# Approximate values from a learned model for known or invented materials (not calculations)

* Na₂CeCoF₈ in P2/m: ML-r²SCAN+U hole effective mass mh* 16.1 m0
* Fr₁₂Pu₇NpCl₂₈O₄ in P-1: ML-r²SCAN+rVV10 hole effective mass mh* 48 m0
* InMnRh₁₁O₁₉ in P6₃mc: ML-r²SCAN+U hole effective mass mh* 8.7 m0
* BaSnS3 in C2/c: ML-r²SCAN+rVV10 hole effective mass mh* 1.31 m0
* MnPdSiO₆ in P-31c: ML-r²SCAN+U hole effective mass mh* 3.8 m0
* P₃I₂NO₃ in Cmc2₁: ML-DFT-r2SCAN hole effective mass mh* 1.63 m0
* Na₂TaNbN₄ in P2/m: ML-DFT-r2SCAN hole effective mass mh* 0.55 m0
* AuAl₃O₆ in P-1: ML-DFT-r2SCAN hole effective mass mh* 2.28 m0
* MgNiF₄ in I4₁md: ML-r²SCAN+U hole effective mass mh* 9.0 m0
* Sr₂FeCrO₅ in Pmc2₁: ML-r²SCAN+U hole effective mass mh* 5.0 m0
* Si14H10CuN4O6S2 in P-1: ML-r²SCAN+rVV10 hole effective mass mh* 6.5 m0
* RaPuV2O8 in C2/m: ML-DFT-r2SCAN hole effective mass mh* 10.4 m0